# A fitted model's guesses for known or invented materials (not simulated directly)

A dilute Hf solute in fcc rhodium was studied in ML-r²SCAN, where its E_sol relative to the pure solute element equals -2.62 eV. A neutral vacant O site in orthorhombic ZnSi2O5 (space group Cmce) (O-rich) was studied in ML-r²SCAN, where its ΔEf equals 5.23 eV.